Machine-learning estimates, not calculations

Formula, Case, Functional, Remark, +1/0 thermodynamic level (from VBM) [eV]
c-Si, nearest-neighbor pair of S substituting for Si and a B atom occupying a Si site, surrogate HSE06, shallow levels aren't counted, 0.84